Surrogate-model predictions for known or invented materials

Calculations on Sr3Bi2Se6 in C2/m with ML-DFT-LDA yield a shear modulus of 25 GPa.

Calculations on Ba2Mg2CuP3 in P63/mmc with ML-r2SCAN+rVV10 yield a shear modulus of 40 GPa.

Calculations on Zr₂O in Imma, orthorhombic with ML-r2SCAN meta-GGA yield a shear modulus of 88 GPa.

Calculations on Y2Cu2Zn in P4/mbm with ML-r2SCAN meta-GGA yield a shear modulus of 21 GPa.